{"formula": "RaZnBe2(BO3)2Cl2", "sg": "P-3", "xc": "ML-r²SCAN", "highest polar longitudinal frequency [cm-1]": 1414}
{"formula": "Ca5B2", "sg": "P21/c", "xc": "ML-r²SCAN", "volume [Å³ per atom]": 31.6}
{"formula": "scandium hafnium nitride (ScHf3N4)", "sg": "P2/c", "xc": "ML-r²SCAN", "estimated band gap with spin-orbit coupling [eV]": 0.00}
{"formula": "samarium lutetium molybdenum nitride (SmLuMo2N6)", "sg": "P21", "xc": "ML-r²SCAN", "elastic constant (C13) [GPa]": 96}